compound & functional & remark & ideal work of separation [J m⁻²] \\
\hline
Ba4Ta2O9(10-10) (P63/m) on a SiO2(01-11) (P3221) substrate & ML-r2SCAN+rVV10 & this method failed a lab check & 1.40 \\
HfN(100) (Fm-3m) on an As2Te3(201) (C2/m) substrate & ML-r2SCAN+rVV10 & this method failed a lab check & 1.55 \\
CdS(0001)A (P63mc) on an InGaO3(0001) (P63/mmc) substrate & ML-r2SCAN+rVV10 & this method failed a lab check & 0.95 \\
CaO(100) (Fm-3m) on a Ba3V2O8(0001) (R-3m) substrate & ML-r2SCAN+rVV10 & this method failed a lab check & 0.52 \\
P-6m2 MoP(10-11) on I-42d ZnSnSb2(110) & ML-r2SCAN+rVV10 & this method failed a lab check & 1.89 \\
K2PtS2(001) (Immm) on a GaAs(100) (F-43m) substrate, lattice match 2 & ML-r2SCAN+rVV10 & this method failed a lab check & 0.59 \\
ZnTe(100) (F-43m) on a ZnAl2O4(110) (Fd-3m) substrate & ML-r2SCAN+rVV10 & this method failed a lab check & 0.84 \\
P6/mmm YSi2(10-11) on P21/c Co2Al9(101) & ML-r2SCAN+rVV10 & this method failed a lab check & 2.21 \\